# Approximate values from a learned model for real and hypothetical materials (not first-principles results)

Formula  Symmetry  System  Method  Lattice thermal conductivity κ$_l$ in the absence of isotopic disorder [W m⁻¹ K⁻¹]
AcCoTcO$_6$  P312, trigonal  for T = 300 K  ML-r2SCAN+U  4
B2In2S6  P21/c  at 300 K  ML-r2SCAN+rVV10  1.0